Properties predicted by machine learning (not first-principles results).

Al3Sc(111) on top of HfO2(001) (baddeleyite structure) by ML-r2SCAN+rVV10 with HSE06 band edges -> electron injection barrier 1.3 eV
Pd(111) on top of YVO4(100) (zircon structure) by ML-r2SCAN+rVV10 with HSE06 band edges -> electron injection barrier 0.8 eV